The (10-2) facet of Cr2O5V (C2/c, monoclinic) was studied in ML-r2SCAN+U+rVV10, where its E_surf equals 1.6 J/m^2.